Machine-learning estimates, not calculations

surrogate HSE06 predicts that Ga occupying one Si site paired with a single Te atom replacing Si at nearest-neighbour distance in 4H-SiC (remark: shallow levels aren't counted) has a position of the 0/-1 level above the VBM of 2.72 eV.